Estimates, from a fitted model

# ML-estimated heat of formation [eV per atom]
CaGa12O19 (calcium gallium oxide) = -2.33
KHfAlTe2S2 = -1.31
AgTeXeF7 = -1.68
Li-Zn compound LiZn3 (Pm-3m, No. 221) = -0.20
Zn-Ga compound Zn2Ga (P4/nmm, No. 129) = -0.05
Cs4CeCdBr3Cl6 = -2.17
Sc3Se2 (scandium selenide) = -1.48
HoLuH4 (holmium lutetium hydride) = -0.75
Rb3HfF7 (rubidium hafnium fluoride) = -3.57
Sn-Pd compound Sn7Pd3 = -0.44
Hf2S3 (hafnium sulfide) = -1.77
Mn4O0.68Fe0.12 = -0.46
Cd2C (cadmium carbide) = 0.58
MgBi3H2C3O8 = -1.28
Ga-Mo compound Ga2Mo = -0.17
PrN2 (praseodymium nitride) = -1.03